Learned estimates of DFT results for possibly hypothetical materials (not simulated directly):

ML-r2SCAN run on Zn₃Ir (221) surface (space group Pm3̄m, No. 221) finished: surface energy γ = 1.29 J/m2
ML-r2SCAN+rVV10 run on bilayer ScGeSe (remark: this method failed a lab check) finished: work of separation = 0.396 J/m2
ML-HSE06 with spin-orbit coupling where it matters, averaged at 300 K, over all directions run on NaCrP2Se2S4 (space group Pa-3) finished: average hole effective mass (HSE06) = 3.18 m_e
ML-r2SCAN+rVV10 run on amorphous Ca–Si–W–O (31.6 at.% Ca, 7.7 at.% Si, 3.4 at.% W and 57.3 at.% O) (remark: a learned potential made the glass) finished: Young's modulus E = 70 GPa
ML-r2SCAN on a learned potential's paths run on BaYCd4 (space group Pmc21), Y migration by the interstitial mechanism, path: the easiest finished: migration energy = 0.54 eV
ML-r2SCAN run on Pd₁₇ErBa₆ (space group R3m, No. 160), neutral vacant palladium site, palladium-rich environment finished: E_f = 0.30 eV
ML-r2SCAN run on Sc₂InPt₈ (space group C2/m, No. 12) finished: compression modulus = 202 GPa
ML-r2SCAN run on Cu₂As/SiGe(110) metal-semiconductor junction finished: interfacial energy per unit area (γ_int) = 0.48 J/m2
ML-r2SCAN run on amorphous WTi (atomic ratio W:Ti = 71:29) (remark: a learned potential made the glass; the modulus is about 15% above a fully relaxed glass's) finished: Young's modulus E = 174 GPa
ML-r2SCAN+rVV10 run on CoSbS (space group Pca2₁, No. 29) finished: heat of formation = -0.38 eV/atom
ML-HSE06 run on NbAg₃Te₄ (space group I4̄2m, No. 121), vacant silver site (remark: further charges may be stable) finished: (0/-1) acceptor level above the valence band = 0.05 eV
ML-r2SCAN+rVV10 run on Al₃Sc(111)/rock salt-structured BaO(001) (remark: this method failed a lab check) finished: work of separation = 0.98 J/m2
ML-r2SCAN run on Cu₃PtSi₂ (space group Cmmm, No. 65) finished: free-carrier plasma frequency = 5.64 eV
ML-r2SCAN+rVV10 run on rhombohedral Bi₄Se₃(0001)/tetragonal TiAl(101) interface (remark: this method failed a lab check) finished: work of separation = 1.69 J/m2
ML-r2SCAN+rVV10 run on Al2Tl2GeSe2S8 (space group P61) finished: heat of formation = -0.60 eV/atom
ML-r2SCAN run on Mn3Ni3ZnP4 (space group P-6m2) finished: G-modulus = 63 GPa
ML-r2SCAN run on Mo₅Bi₁₀Sn₆Ta₁₈ (space group I4/mmm, No. 139) finished: heat of formation = -0.05 eV/atom
ML-r2SCAN run on SnMgCa₃Te₅ (space group R3m, No. 160) (remark: without LO-TO splitting) finished: highest Γ-point phonon frequency = 235 cm-1
ML-r2SCAN with HSE06 band edges run on GaCuSrP₂ (space group P2₁/c, No. 14), gallium antisite on the phosphorus site (remark: further charges may be stable) finished: (0/-1) acceptor level above the valence band = 0.28 eV
ML-DD-RSH-CAM run on TbCdNi₂SeS₃ (space group Cm, No. 8), vacant selenium site (remark: further charges may be stable; 4f levels left out) finished: (0/-1) acceptor level above the valence band = 1.59 eV
ML-r2SCAN run on Ba2HfO4 (space group I4/mmm), (001) surface finished: ΔE_ads(CO) at the r²SCAN level = -0.67 eV
ML-r2SCAN+U run on Nb₃NiTlO₉ (space group R3, No. 146) finished: hole eff. mass = 4.5 m_e
ML-r2SCAN+rVV10 with HSE06 band edges run on Ta(110)/orthorhombic perovskite-structured CaZrO₃(001) finished: Schottky barrier height for electrons = 1.15 eV
ML-r2SCAN on a learned potential's paths run on NaSr3BiO6 (space group R-3c), Sr migration by the vacancy mechanism, charge: 2, path: the easiest finished: migration energy = 1.64 eV
ML-r2SCAN+rVV10 run on N₂₂H₁₃F (space group P2₁, No. 4) finished: hole eff. mass = 18.7 m_e
ML-r2SCAN+U run on Rh₁₅FeO₂₄ (space group Pc, No. 7) finished: G-modulus = 104 GPa
ML-r2SCAN run on Y/Ga₂AsP(001) metal-semiconductor junction finished: interfacial energy per unit area (γ_int) = -3.70 J/m2
ML-r2SCAN+rVV10 run on CrV3Se8 (space group R-3m), (01-18) surface finished: E_vac − EF = 5.55 eV
ML-r2SCAN run on crystalline Ru3Hf on amorphous ZrO2 with 2 O/nm² between them (remark: a learned potential made the glass; this method failed a lab check) finished: gate electrode EWF = 4.14 eV
ML-r2SCAN+rVV10 with HSE06 band edges run on single-layer HfSe₂ supported on NbS₂ (remark: this method failed a lab check) finished: Schottky barrier height for electrons = 1.19 eV
ML-HSE06 run on ScYO₃ (space group Pnma, No. 62), zirconium substitutional on scandium (remark: further charges may be stable) finished: (+1/0) donor level above the valence band = 5.52 eV
ML-r2SCAN+U+rVV10 run on C₅H₁₁CoNO₆ (space group Fmm2, No. 42) finished: hole eff. mass = 17.6 m_e